# Approximate values from a learned model for materials that may not exist

According to ML-r²SCAN, Y2Pt3B6 (Cmmm) has a C_abs/V of a small sphere in water (700–1350 nm) of 5.72 μm²/μm³.